KRbS (#62), Ba substituting for K; ML-DD-RSH-CAM (remark: further charges may be stable); transition level above valence band (+1/0) 4.70 eV
AlAs2B (#160), Al self-interstitial; ML-DFT-HSE06 (remark: further charges may be stable); transition level above valence band (+1/0) 1.37 eV
YCuTeSe (P21/c), Cl on Te's site; ML-r2SCAN with HSE06 band edges (remark: further charges may be stable); transition level above valence band (+1/0) 1.06 eV
CGe (#216), interstitial H atom; ML-r2SCAN with HSE06 band edges (remark: further charges may be stable); transition level above valence band (+1/0) 1.96 eV